The numbers that follow are not calculations or measurements: all are machine-learned estimates of what the specified method would give. Some random noise has been added.

The surrogate HSE06 prediction for the binding energy (cost of moving the two defects far apart, all species neutral) of the product of one Au atom in an interstitial position falling into the Se vacancy in bulk 2H-WSe2 is 2.9 eV.
According to surrogate HSE06, the pair binding energy (energy of the isolated neutral defects minus that of the neutral pair) for the Na interstitial and the Pd_Al substitutional defect side by side in α-Al2O3 equals about 1.6 eV.
Evaluating the binding energy (cost of moving the two defects far apart, all species neutral) for a single S interstitial with Hf on the Al sublattice as its nearest neighbour in LaAlO3 with surrogate HSE06 gives about 4.2 eV.
Within the surrogate HSE06 approximation, the pairing energy (isolated neutral defects minus neutral pair, positive if bound) for F substituting for S and interstitial Zn side by side in zinc-blende ZnS takes the value about 1.8 eV.
Within surrogate HSE06, the defect-pair binding energy (all species neutral, positive for attraction) for an extra Sc atom between lattice sites paired with Cl at a site normally held by O at nearest-neighbour distance in SrTiO3 (I4/mcm) comes to -0.1 eV.
For BeO (P63mc) containing the Nb interstitial and the Ru-on-Be substitution as nearest neighbours (remark: all defects neutral), the defect-defect binding energy expected from surrogate HSE06 is 4.25 eV.
This section concerns a defect pair in InP with one C atom in an interstitial position next to one S atom in place of a host P atom (remark: all defects neutral), whose pair binding energy in surrogate HSE06 is about 1.1 eV.
The surrogate HSE06 value of the neutral-pair binding energy for interstitial Cu next to interstitial B in ZnO is about 0.6 eV.
Property: defect-pair binding energy (all species neutral, positive for attraction); system: monolayer WSe2 with an extra Au atom on the monolayer sitting right next to the Si_W substitutional defect; surrogate HSE06 value: 1.22 eV.
Result for a defect pair in SrTiO3 with one W atom in an interstitial position next to interstitial H, surrogate HSE06 level, pair binding energy (neutral charge states, negative if unbound): about 0.9 eV.
For Pt at an interstitial site and substitutional Sc on the Zn site on neighbouring sites in ZnO, the pairing energy (isolated neutral defects minus neutral pair, positive if bound) at the surrogate HSE06 level of theory is 0.9 eV.
For a system consisting of the first-neighbour pair formed by the Au interstitial and the Fe interstitial in anatase TiO2, the surrogate HSE06 neutral binding energy (referenced to the two isolated neutral defects, positive if pairing is favoured) is 1.4 eV.
Turning to Cu occupying one Ge site and the Ge monovacancy side by side in quartz-type GeO2, the surrogate HSE06 binding energy (cost of moving the two defects far apart, all species neutral) amounts to 3.08 eV.
